Learned estimates of DFT results for possibly hypothetical materials

When AgMg2InS4 (space group Cmmm) is calculated with ML-r2SCAN+rVV10, the CBM effective mass is 0.264 m_e.